Surrogate-model predictions

[ML-predicted r2SCAN+rVV10] film of Fe(110) on Y2Si2O7(111) (remark: this method failed a lab check: a work of adhesion's change between two substrates): interfacial work of separation = 1.1 J/m2
[ML-predicted r2SCAN+rVV10] I4/mcm Ni2B(101) on Amm2 BaTiO3(100) (remark: this method failed a lab check: work of separation): interfacial work of separation = 2 J/m2